Estimates for ideal, clean interfaces

At the ML-predicted r2SCAN+rVV10 level, Fm-3m ScSe(100) deposited on P-43m Cu3VSe4(100) (remark: this method failed a lab check: work of separation) shows an ideal work of separation (W_sep) of 1.24 J/m2. At the ML-predicted r2SCAN+rVV10 level, Co(0001) bonded to ZnGa2O4(001) (remark: this method failed a lab check: a work of adhesion's change between two substrates) shows a separation work of 1.41 J/m2. At the ML-predicted r2SCAN+rVV10 level, Pm-3m BaMoO3(100) deposited on Cmcm CrB(010) shows an ideal work of separation (W_sep) of 5.63 J/m2. At the ML-predicted r2SCAN+rVV10 level, Im-3m Cr(100) on C2/m HgCdO2(100) (remark: this method failed a lab check: work of separation) shows an ideal work of separation (W_sep) of 3.26 J/m2. According to ML-predicted r2SCAN+rVV10, Fm-3m YB12(110) on I4/mcm Fe2B(001) has an ideal work of separation (W_sep) of 4.85 J/m2. At the ML-predicted r2SCAN+rVV10 level, P-3m1 CaCd2P2(10-11) deposited on P2_1/c HfO2(10-1) shows an ideal work of separation (W_sep) of 1.01 J/m2. At the ML-predicted r2SCAN+rVV10 level, P42/mcm AgTaF6(001) on Fm-3m NaI(100) shows an ideal work of separation (W_sep) of 0.55 J/m2. At the ML-predicted r2SCAN+rVV10 level, P63/mmc Cd(10-10) on F-43m YNiSb(110) (remark: this method failed a lab check: work of separation) shows an ideal work of separation (W_sep) of 1.61 J/m2. According to ML-predicted r2SCAN+rVV10, Cr(110) bonded to LaGaO3(100) (remark: this method failed a lab check: a work of adhesion's change between two substrates) has a separation work of 2.47 J/m2. According to ML-predicted r2SCAN+rVV10, Immm Ti3B4(001) deposited on P2/c InTaO4(010) (remark: this method failed a lab check: work of separation) has an ideal work of separation (W_sep) of 2.83 J/m2. At the ML-predicted r2SCAN+rVV10 level, Fm-3m ZrC(100) deposited on Fm-3m KBr(100) (remark: this method failed a lab check: work of separation) shows an ideal work of separation (W_sep) of 0.4 J/m2. At the ML-predicted r2SCAN+rVV10 level, Pnma Pt3Ge2(101) deposited on R-3m NaErS2(0001) (remark: this method failed a lab check: work of separation) shows an ideal work of separation (W_sep) of 0.67 J/m2. According to ML-predicted r2SCAN+rVV10, P6_3/mmc PtSb(10-11) deposited on P4_2/mnm RuO2(100) has an ideal work of separation (W_sep) of 1.35 J/m2. According to ML-predicted r2SCAN+rVV10, Mo(110) on Nb-ended NbB2(0001) (aluminium diboride structure) (remark: this method has passed no lab check, and failed one on pairs that react) has a separation work of 5.51 J/m2. According to ML-predicted r2SCAN+rVV10, Pm-3m YZn(100) deposited on P-4m2 InGaP2(001) [zincblende (100)] (remark: this method failed a lab check: work of separation) has an ideal work of separation (W_sep) of 2.72 J/m2. According to ML-predicted r2SCAN+rVV10, Pm-3m VRh3(110) deposited on Fd-3m YPt2(110) has an ideal work of separation (W_sep) of 4.71 J/m2. At the ML-predicted r2SCAN+rVV10 level, R-3 CrGeTe3(0001) on P63/mmc WSe2(0001) shows an ideal work of separation (W_sep) of 0.3 J/m2. According to ML-predicted r2SCAN+rVV10, Fm-3m Pb(100) deposited on I4/mmm Ca4Sb2O(001) (remark: this method failed a lab check: work of separation) has an ideal work of separation (W_sep) of 0.58 J/m2. At the ML-predicted r2SCAN+rVV10 level, P4/mmm CuAu(110) deposited on Pbcn W2C(101) shows an ideal work of separation (W_sep) of 3.66 J/m2. At the ML-predicted r2SCAN+rVV10 level, F-43m GaAs(111)B deposited on Pnma SrSnO3(010) shows an ideal work of separation (W_sep) of 1.47 J/m2. According to ML-predicted r2SCAN+rVV10, Im-3m Ir3Ge7(100) on P4/nmm PrOCl(001) (remark: this method failed a lab check: work of separation) has an ideal work of separation (W_sep) of 0.41 J/m2. At the ML-predicted r2SCAN+rVV10 level, Fm-3m Pd(100) deposited on Pnma TiSi(210) shows an ideal work of separation (W_sep) of 4.18 J/m2. According to ML-predicted r2SCAN+rVV10, Cmcm Pd3S(001) deposited on Fd-3m LuIr2(110) has an ideal work of separation (W_sep) of 3.91 J/m2. According to ML-predicted r2SCAN+rVV10, P6_3/mmc Zn(0001) deposited on Pbcn W2C(101) has an ideal work of separation (W_sep) of 3.03 J/m2. According to ML-predicted r2SCAN+rVV10, P6_222 CrSi2(10-10) deposited on Fm-3m KCl(110) has an ideal work of separation (W_sep) of 1.05 J/m2. According to ML-predicted r2SCAN+rVV10, F-43m BN(110) deposited on F-43m BeS(110) has an ideal work of separation (W_sep) of 1.19 J/m2. According to ML-predicted r2SCAN+rVV10, Fd-3m LiGa(100) deposited on Pm-3m LuPd(100) has an ideal work of separation (W_sep) of 2.17 J/m2. At the ML-predicted r2SCAN+rVV10 level, I4/mcm Ta2B(101) deposited on R-3m Ba2PCl(10-14) (remark: this method failed a lab check: work of separation) shows an ideal work of separation (W_sep) of 1.46 J/m2. According to ML-predicted r2SCAN+rVV10, NiAl(110) bonded to quartz-structured GeO2(0001) (remark: this method failed a lab check: a work of adhesion's change between two substrates) has a separation work of 0.46 J/m2. At the ML-predicted r2SCAN+rVV10 level, P-6m2 NbN(10-12) deposited on Fd-3m MgAl2O4(100) (remark: this method failed a lab check: work of separation) shows an ideal work of separation (W_sep) of 3.69 J/m2. At the ML-predicted r2SCAN+rVV10 level, Cmcm ZrGe2(010) deposited on P6_3/mmc V2AlC(10-10) shows an ideal work of separation (W_sep) of 2.06 J/m2. According to ML-predicted r2SCAN+rVV10, I4/mmm Dy2O2Te(101) deposited on R-3m NaInS2(10-11) has an ideal work of separation (W_sep) of 0.93 J/m2.